ML-r²SCAN predicts that the calcium titanium oxide CaTiO (space group R3m, rhombohedral) has a predicted E_gap of 0.00 eV.